# Surrogate-model predictions

According to ML-DD-RSH-CAM, antisite tellurium on the cadmium sublattice (Te_Cd) in ordered CdSe0.8Te0.2 (space group R3m) (remark: further charges may be stable) has a transition level above valence band (0/-1) of 1.38 eV.
At the ML-r2SCAN+rVV10 level, BaSrMgAs2 (space group Cmc21) shows a mean electron effective mass of 0.39 electron masses.
At the ML-r2SCAN+rVV10 level, the dimolybdenum nitride (001)/ditungsten carbide (010) interface (remark: this method failed a lab check) shows a work of separation of 5.16 J/m².
At the ML-r²SCAN level, amorphous SiO2/HfO2 with an oxide layer of 75% Tl and 25% Sr (remark: a learned potential made the glass; this method failed a lab check; the HfO2 is largely crystalline) shows a threshold shift of -1.179 V.
According to ML-r²SCAN, a neutral gallium vacancy defect (v_Ga) in Pd4GaGe (space group Pnma) (Ga-rich conditions) has a formation energy of 2.34 eV.
According to ML-r2SCAN+rVV10, amorphous Ta41Si33W15Al11 oxide (remark: a learned potential made the glass) has a formation energy of -2.85 eV/atom.
According to ML-r2SCAN+rVV10 with HSE06 band edges, Cr(110) on LaPO4(010) (monazite structure) has an electron barrier of 3.03 eV.
According to ML-HSE06, Ni3B4O9 (space group C2/c) has an estimated band gap of 4.83 eV.
According to ML-r²SCAN, K2Sc2SnO6 (space group Fddd) has a hole mass of 2.58 m_e.
At the ML-r²SCAN level, H22C25I2N2O5 (space group P1) shows a mean linear thermal expansion at 300 K of 22.2 ppm/K.
At the ML-r²SCAN level, the (001) surface plane of MgAl6SiAs8 (space group P-42m) shows an ionization potential of 4.98 eV.
According to ML-r²SCAN, O in Ag at 600 K has a free energy of segregation to grain boundaries of -0.36 eV.